Learned estimates of DFT results for known or invented materials

- amorphous Si–Al–O–N (22 at.% Si, 18 at.% Al, 38.4 at.% O and 21.6 at.% N): an ML model of a learned potential density ρ 2.78 g/cm³
- amorphous GeSiSbTe (atomic ratio Ge:Si:Sb:Te = 26:13:5:56): an ML model of a learned potential density ρ 4.97 g/cm³
- amorphous SiAsSeS (atomic ratio Si:As:Se:S = 9:44:31:16): an ML model of a learned potential density ρ 3.63 g/cm³
- amorphous Si–Y–O–N (26 at.% Si, 10.1 at.% Y, 57.5 at.% O and 6.4 at.% N): an ML model of a learned potential density ρ 3.17 g/cm³
- amorphous GaGeSiS (atomic ratio Ga:Ge:Si:S = 12:22:24:42): an ML model of a learned potential density ρ 2.97 g/cm³
- amorphous SiAsS (atomic ratio Si:As:S = 13:38:49): an ML model of a learned potential density ρ 2.73 g/cm³
- amorphous Si–La–Al–O (20.5 at.% Si, 8.6 at.% La, 6.8 at.% Al and 64.1 at.% O): an ML model of a learned potential density ρ 3.39 g/cm³
- amorphous La–Si–Sr–Ta–O (15.8 at.% La, 13.2 at.% Si, 6.4 at.% Sr, 2.3 at.% Ta and 62.3 at.% O): an ML model of a learned potential density ρ 4.97 g/cm³